# Neural-network predictions (not simulated directly)

We ran ML-r2SCAN+rVV10 on Cd3SnO (100) in Pm-3m and found that its work function Φ is 4.22 eV.

When AuScSe2 in R-3m is calculated with ML-r2SCAN+rVV10, the valence-band hole effective mass is 0.43 mₑ.

When substitutional N on the O site (NO) in BaAu2O4 in I41/a is calculated with ML-r2SCAN with HSE06 band edges (remark: further charges may be stable), the (0/−) defect level above the top of the valence band is 2.48 eV.

When the monoclinic MoTe2(001)/cubic Mg2Ge(110) contact is calculated with ML-r2SCAN+rVV10 with HSE06 band edges (remark: this method failed a lab check), the n-type SBH is 0.26 eV.

When amorphous Si–W–B–O–N (14.7 at.% Si, 12.9 at.% W, 8.2 at.% B, 32.1 at.% O and 32.1 at.% N) is calculated with ML-r2SCAN with HSE06's shift (remark: a learned potential made the glass; this method failed a lab check), the estimated Tauc gap energy E_T is 3.38 eV.

When Zr4GeP2 (130) in Cmcm is calculated with ML-r2SCAN, the work function Φ is 3.83 eV.

We ran ML-r2SCAN+rVV10 on C16H32Mn3N6O16S2 in P-1 and found that its formation energy per atom is -0.65 eV atom⁻¹.

We ran ML-r2SCAN+rVV10 on a stack of two MgAsSe3 monolayers (remark: this method failed a lab check) and found that its interlayer separation energy is 0.242 J m⁻².

We ran ML-r2SCAN on La5Y6Sc (203) in C2/m and found that its work function Φ is 3.17 eV.

When amorphous Si–Ta–Y–Sc–O–N (15.7 at.% Si, 13.8 at.% Ta, 5.5 at.% Y, 1.5 at.% Sc, 38.1 at.% O and 25.4 at.% N) is calculated with ML-r2SCAN (remark: a learned potential made the glass), the energy of formation (E_form) is -2.26 eV atom⁻¹.

When CrCo2Ga on a CdTe(110) substrate is calculated with ML-r2SCAN, the interfacial energy is 1.54 J m⁻².

When Zr3Ni3Zn2Al in Amm2 is calculated with ML-r2SCAN, the formation energy per atom is -0.50 eV atom⁻¹.